| Crystal | Symmetry | System | Functional | Remark | Result |
|---|---|---|---|---|---|
| BaxSr1−xHfO3 (x = 0.5)/LaInO3 heterojunction on LaScO3(001) | - | - | an ML model of a dielectric-dependent hybrid with spin–orbit coupling | this method failed a lab check | conduction band offset ΔE_c (positive if lower in the first layer) -0.50 eV |
| Hf2TiCu | P4/mmm | (111) surface | ML-r2SCAN | - | work function Φ 4.08 eV |